Approximate values from a learned model for real and hypothetical materials (not simulated directly).

We ran ML-r2SCAN+rVV10 on BiIn2Se4 [P4/nnc] and found that its hole mass is 1.62 m_e.

When CuZn(110) on ZrO2(−111) (baddeleyite structure) is calculated with ML-r2SCAN+rVV10 with HSE06 band edges, the electron barrier is 1.48 eV.

We ran ML-DD-RSH-CAM with spin-orbit coupling on CaSrBeTe3 [Cmcm] and found that its estimated band gap is 2.12 eV.

We ran ML-DFT-HSE06 on P on S's site in Be2TeS [I-42d] (remark: further charges may be stable) and found that its transition level above valence band (0/-1) is 0.72 eV.

We ran ML-DFT-HSE06 on Sc2Ga2FeNiO8 [Cm] and found that its electronic permittivity is 3.97.

We ran ML-DFT-r2SCAN on Ra2Er3Al18Tl2V2 [Cmm2] and found that its plasma frequency is 2.48 eV.

When Mg5Sc4Bi2PtO16 [P21/c] is calculated with ML-DFT-r2SCAN, the hole mass is 2.42 m_e.

When Sc vacancy (V_Sc) diffusion in ScSmN2 [Pmc21] (ion charge: 3, path: the easiest) is calculated with ML-r2SCAN on a learned potential's paths, the migration barrier is 2.21 eV.

We ran ML-DFT-HSE06 on the Gd_Np defect in CsZnNpS3 [Cmcm] (remark: further charges may be stable; 4f levels left out) and found that its transition level above valence band (+1/0) is 1.17 eV.

When Al0.4375In0.5625P/Ga0.0625Al0.9375As on GaAs(001) is calculated with ML-HSE06 + spin-orbit coupling (remark: this method failed a lab check), the electron barrier from the first layer into the second is -0.03 eV.

We ran ML-DFT-HSE06 on the V_As defect in BeSnAs2 [I-42d] (remark: further charges may be stable) and found that its transition level above valence band (0/-1) is 0.73 eV.

When Ca5Ge3 on GaSb(100) is calculated with ML-r2SCAN with HSE06 band edges (remark: this method failed a lab check), the electron barrier is 0.21 eV.